Machine-learning estimates, not calculations

Formula	Theory	Remark	Work of separation [J/m²]
monoclinic Lu₂WO₆(001) on a γ-Sr₂GeSe₄(100) substrate	surrogate r²SCAN+rVV10	-	0.9
monoclinic TaAs₂(20-1) on a tetragonal Ba₂ZrO₄(001) substrate	surrogate r²SCAN+rVV10	this method failed a lab check: work of separation	0.6